Estimates from a network trained on simulations for materials that may not exist (not simulated directly)

Bi2OCl4 (C2/c) / ML-r²SCAN+rVV10 (remark: without LO-TO splitting) / highest optical phonon frequency at Γ: 481 1/cm
Li3DyY2Ti4O14 (Pmc21) / ML-r²SCAN (remark: without LO-TO splitting) / highest optical phonon frequency at Γ: 834 1/cm
Sr2GeB2O7 (P-421m) / ML-r²SCAN (remark: without LO-TO splitting) / highest optical phonon frequency at Γ: 1179 1/cm
La8Si5ON14 (P-1) / ML-r²SCAN (remark: without LO-TO splitting) / highest optical phonon frequency at Γ: 943 1/cm
In2Ga2CuSO10 (P21/m) / ML-r²SCAN (remark: without LO-TO splitting) / highest optical phonon frequency at Γ: 1015 1/cm
ordered HgSe0.2S0.8 (R3m) / ML-r²SCAN+rVV10 (remark: without LO-TO splitting) / highest optical phonon frequency at Γ: 278 1/cm
BaTb2O4 (Cmcm) / ML-r²SCAN (remark: without LO-TO splitting) / highest optical phonon frequency at Γ: 574 1/cm
Ge2TeS2O (P1) / ML-r²SCAN+rVV10 (remark: without LO-TO splitting) / highest optical phonon frequency at Γ: 709 1/cm
RbC4As5 (P21/c) / ML-r²SCAN (remark: without LO-TO splitting) / highest optical phonon frequency at Γ: 1395 1/cm
ordered BaZr0.75Ti0.25O3 (I4mm) / ML-HSE (remark: without LO-TO splitting) / highest optical phonon frequency at Γ: 794 1/cm
MgSiO3 (magnesium metasilicate) (Fddd) / ML-r²SCAN (remark: without LO-TO splitting) / highest optical phonon frequency at Γ: 1078 1/cm
GdPSe2S2 (P-1) / ML-r²SCAN+rVV10 (remark: without LO-TO splitting) / highest optical phonon frequency at Γ: 569 1/cm
C14H14Ni2I2O4 (R3m) / ML-r²SCAN+rVV10 (remark: without LO-TO splitting) / highest optical phonon frequency at Γ: 3266 1/cm
Nb7Se2S14Br8Cl7 (P-1) / ML-r²SCAN+rVV10 (remark: without LO-TO splitting) / highest optical phonon frequency at Γ: 544 1/cm
CaSi2B2O8 (Pnma) / ML-r²SCAN (remark: without LO-TO splitting) / highest optical phonon frequency at Γ: 1263 1/cm
CaAgScSe3 (Cmcm) / ML-r²SCAN (remark: without LO-TO splitting) / highest optical phonon frequency at Γ: 239 1/cm
PdTeO3 (P21/m) / ML-r²SCAN0 (remark: without LO-TO splitting) / highest optical phonon frequency at Γ: 736 1/cm
GaHfO3 (P-31m) / ML-r²SCANh (remark: without LO-TO splitting) / highest optical phonon frequency at Γ: 746 1/cm
KAu31S16 (R-3m) / ML-r²SCAN+rVV10 (remark: without LO-TO splitting) / highest optical phonon frequency at Γ: 395 1/cm
CuInTeS (I212121) / ML-r²SCAN (remark: without LO-TO splitting) / highest optical phonon frequency at Γ: 278 1/cm
Ba2Ag4O3 (C2/m) / ML-r²SCAN (remark: without LO-TO splitting) / highest optical phonon frequency at Γ: 464 1/cm
Ca3P (P21/m) / ML-r²SCAN+rVV10 (remark: without LO-TO splitting) / highest optical phonon frequency at Γ: 272 1/cm
Ca5GeP2 (Pbcm) / ML-r²SCANh (remark: without LO-TO splitting) / highest optical phonon frequency at Γ: 316 1/cm
SbTe2RuSF7 (R3m) / ML-r²SCAN+rVV10 (remark: without LO-TO splitting) / highest optical phonon frequency at Γ: 654 1/cm